# Estimates from a network trained on simulations

Ni3In on amorphous HfO2 / ML-r2SCAN (remark: a learned potential made the glass) / work of separation with slabs frozen at the interface geometry 1.00 J m-2
interface between RhW and a-SiO2 / ML-r2SCAN (remark: a learned potential made the glass) / work of separation with slabs frozen at the interface geometry 0.97 J m-2
crystalline IrHf on amorphous HfO2 with 7 O/nm² between them / ML-r2SCAN (remark: a learned potential made the glass) / work of separation with slabs frozen at the interface geometry 3.92 J m-2
interface between crystalline HfPbN2 and a-Al2O3 / ML-r2SCAN (remark: a learned potential made the glass) / work of separation with slabs frozen at the interface geometry 1.10 J m-2
PbSn on amorphous HfO2 with 4.5 O/nm² between them / ML-r2SCAN (remark: a learned potential made the glass) / work of separation with slabs frozen at the interface geometry 2.46 J m-2
interface between La3Ru and a-Al2O3 / ML-r2SCAN (remark: a learned potential made the glass) / work of separation with slabs frozen at the interface geometry 2.77 J m-2
interface between Si3Hf and a-Al2O3, interfacial oxygen 7 nm⁻² / ML-r2SCAN (remark: a learned potential made the glass) / work of separation with slabs frozen at the interface geometry 2.21 J m-2
Al3Ca on amorphous ZrO2 with 2 O/nm² between them / ML-r2SCAN (remark: a learned potential made the glass) / work of separation with slabs frozen at the interface geometry 2.59 J m-2
largely disordered Be3Cd on amorphous Al2O3 with 2 O/nm² between them / ML-r2SCAN (remark: a learned potential made the glass) / work of separation with slabs frozen at the interface geometry 2.84 J m-2
crystalline CuN on amorphous ZrO2 with 7 O/nm² between them / ML-r2SCAN (remark: a learned potential made the glass) / work of separation with slabs frozen at the interface geometry 2.85 J m-2
interface between Ta3Hf and a-Al2O3 / ML-r2SCAN (remark: a learned potential made the glass) / work of separation with slabs frozen at the interface geometry 3.41 J m-2
interface between Mo3La and a-HfO2, interfacial oxygen 4.5 nm⁻² / ML-r2SCAN (remark: a learned potential made the glass) / work of separation with slabs frozen at the interface geometry 3.13 J m-2